Estimated by a model fitted to DFT

According to ML-predicted HSE, the Be-Te pair (Be(Si)–Te(C)) in 4H-SiC (P63mc) has an E_bind (neutral pair from neutral constituents, isolated defects minus complex) of 6.81 eV.